Estimates for ideal, clean interfaces

Formula & Theory & Remark & Result \\
\hline
Fm-3m NbC(100) on I4/mcm V5Si3(110) & surrogate r2SCAN+rVV10 & - & work of separation (WoS) 3.94 J m⁻² \\
Pm-3m Ni3Ge(111) on top of F-43m GaSb(110) & surrogate r2SCAN+rVV10 & this method failed a lab check: work of separation & work of separation (WoS) 1.79 J m⁻² \\
C2/m TiO(001) on top of Fm-3m Pt(100) & surrogate r2SCAN+rVV10 & - & work of separation (WoS) 4.29 J m⁻² \\
Pm-3m NdZn(100) on top of I41md NbP(001) & surrogate r2SCAN+rVV10 & - & work of separation (WoS) 3.33 J m⁻² \\
Im-3m Cr(111) on P63/mmc NbSe2(0001) & surrogate r2SCAN+rVV10 & - & work of separation (WoS) 2.46 J m⁻² \\
P6322 Ni3N(11-21) on top of Fm-3m PbTe(111) & surrogate r2SCAN+rVV10 & this method failed a lab check: work of separation & work of separation (WoS) 1.34 J m⁻² \\
La(111) on a ScN(001) (rock salt structure) substrate & surrogate r2SCAN+rVV10 & this method failed its lab check & interfacial cleavage energy 1.52 J m⁻² \\
P63/mmc ZrNi3(10-11) on top of Cmcm KCuO2(110) & surrogate r2SCAN+rVV10 & this method failed a lab check: work of separation & work of separation (WoS) 1.84 J m⁻² \\